- YMnRh6 intermetallic (P4/mmm): ML-r²SCAN volume dependence of the magnetic moment, ∂ln m/∂ln V 0.71